Surrogate-model predictions for materials that may not exist (not first-principles results)

formula & symmetry & functional & result \\
\hline
Cr$_{2}$ZnSr$_{3}$BaRb$_{2}$F$_{18}$ & P6mm & ML-r²SCAN+U & band gap pressure coefficient 7 meV/GPa \\
Sr2Re6S11 & R-3c & ML-hybrid DFT (HSE06) & below-bandgap Fresnel reflectance 0.234 \\
Al$_{4}$CuSc & Cmcm & ML-DFT (r2SCAN) & VLT (10 nm film) 13.3 % \\
Rb3KZn2F9 & P-3m1 & ML-DFT (r2SCAN) & root-mean-square Fermi velocity 1.09 ×10⁵ m/s \\